# Learned estimates of DFT results (not calculations)

Compound, Space group, System, Functional, Remark, Formation energy with Fermi level at valence band top (charge -1) [eV]
Cs3InSbAs, Ima2, "interstitial As (As_i), in the growth limit that most favours this defect", ML-r²SCAN+rVV10 with HSE06 band edges, further charges may be stable, 1.64